CsO3 (cesium ozonide) in P2_1/c by ML-DFT-HSE06 → high-frequency dielectric constant 2.37
Zn3Al2Se6 in R3 by ML-DFT-r2SCAN → high-frequency dielectric constant ε∞ (r2SCAN) 5.79
ErAgTe2 in P-421m by ML-DFT-HSE06 → high-frequency dielectric constant 9.2
ZnGa2TiO6 in R-3m by ML-DFT-r2SCAN → high-frequency dielectric constant ε∞ (r2SCAN) 4.73
MgSb2Se4 in C2/m by ML-DFT-r2SCAN → high-frequency dielectric constant ε∞ (r2SCAN) 9.4
Ra6Ca2BeSiPb4O15 in P-3m1 by ML-DFT-r2SCAN → high-frequency dielectric constant ε∞ (r2SCAN) 4.44
Cd2SnO4 (cadmium orthostannate) in Pbca by ML-r2SCANh → high-frequency dielectric constant 4.30
Li5PSe4F2 in Amm2 by ML-DFT-r2SCAN → high-frequency dielectric constant 3.97